{"compound": "TiNb2B2 (100)", "space_group": "No. 127", "method": "ML-r2SCAN", "r²SCAN adsorption energy of H [eV]": -1.18}
{"compound": "CaIn2Se4 (001)", "space_group": "No. 70", "method": "ML-RPBE", "DFT (RPBE) adsorption energy for H* [eV]": 1.25}
{"compound": "Ta2O2F3 (100)", "space_group": "No. 15", "method": "ML-BEEF-vdW, on RPBE's structures", "H adsorption energy (BEEF-vdW) [eV]": 0.15}
{"compound": "TlInTe2", "space_group": "I4/mcm", "system": "(110) surface", "method": "an ML model of the study of adsorption in HSE06 (starting from r²SCAN+rVV10's structures)", "adsorption energy E_ads of CO calculated with the HSE06 hybrid functional [eV]": -0.06}
{"compound": "PtRu3 (111)", "space_group": "No. 221", "method": "ML-r2SCAN", "r²SCAN adsorption energy of HCOO [eV]": -1.48}
{"compound": "Th3As5S (31-1)", "space_group": "No. 12", "method": "ML-r2SCAN", "r²SCAN adsorption energy of H [eV]": -0.20}
{"compound": "CdZnS2 (112)", "space_group": "No. 115", "method": "ML-r2SCAN", "r²SCAN adsorption energy of O [eV]": 2.16}
{"compound": "La2Pb5Sb3 (010)", "space_group": "No. 65", "method": "ML-r2SCAN", "r²SCAN adsorption energy of C [eV]": 4.30}
{"compound": "BeSi3As2 (112)", "space_group": "No. 115", "method": "an ML model of the study of adsorption in HSE06+D4 (starting from r²SCAN+rVV10's structures)", "HSE06-D4 Ead of H [eV]": -0.70}
{"compound": "TaCuGa2 (112)", "space_group": "No. 129", "method": "ML-RPBE", "OH adsorption energy using the revised PBE functional of Hammer, Hansen and Nørskov [eV]": -0.95}
{"compound": "Hf3WC4 (01-18)", "space_group": "No. 166", "method": "ML-RPBE", "OH adsorption energy using the revised PBE functional of Hammer, Hansen and Nørskov [eV]": -0.63}
{"compound": "BaSrCa8O10 (001)", "space_group": "No. 14", "method": "ML-RPBE", "DFT (RPBE) adsorption energy for N* [eV]": 2.18}
{"compound": "NaBaCdBi (100)", "space_group": "No. 216", "method": "ML-r2SCAN", "r²SCAN adsorption energy of OH [eV]": -1.24}
{"compound": "Zr3ScGaO2 (001)", "space_group": "No. 99", "method": "ML-r2SCAN", "r²SCAN adsorption energy of H2O [eV]": -0.72}
{"compound": "thulium dititanate (Tm2Ti2O7)", "space_group": "No. 227", "system": "(100) face", "method": "an ML model of the study of adsorption in HSE06 (starting from r²SCAN's structures)", "E_ads(H) from HSE06 [eV]": -0.68}
{"compound": "Ho2Zr3Si4 (110)", "space_group": "No. 92", "method": "ML-RPBE", "DFT (RPBE) adsorption energy for N* [eV]": -1.99}
{"compound": "Ni2LaSn", "space_group": "Fm-3m", "system": "(331) surface", "method": "an ML model of the study of adsorption in HSE06 (starting from r²SCAN's structures)", "E_ads(H) from HSE06 [eV]": -0.76}
{"compound": "HoRh2In (11-21)", "space_group": "No. 189", "method": "ML-RPBE", "DFT (RPBE) adsorption energy for Cl* [eV]": -1.69}
{"compound": "tin(IV) selenide (SnSe2)", "space_group": "No. 43", "system": "(110) face", "method": "an ML model of the study of adsorption in HSE06+D4 (starting from r²SCAN+rVV10's structures)", "E_ads of CO (HSE06+D4) [eV]": -0.24}
{"compound": "TlNbO4 (010)", "space_group": "No. 13", "method": "ML-r2SCAN", "r²SCAN adsorption energy of NH3 [eV]": -1.12}
{"compound": "Nb6PtAu (100)", "space_group": "No. 200", "method": "an ML model of the study of adsorption in HSE06+D4 (starting from r²SCAN's structures)", "HSE06-D4 Ead of O [eV]": -2.68}
{"compound": "Sc2Au8Zn (001)", "space_group": "No. 71", "method": "ML-r2SCAN", "r²SCAN adsorption energy of H [eV]": 0.04}
{"compound": "FeNi4 (001)", "space_group": "No. 71", "method": "ML-r2SCAN", "r²SCAN adsorption energy of CO [eV]": -1.80}
{"compound": "V5TeB2 (112)", "space_group": "No. 140", "method": "an ML model of the study of adsorption in HSE06 (starting from r²SCAN's structures)", "adsorption energy E_ads of CO calculated with the HSE06 hybrid functional [eV]": -2.98}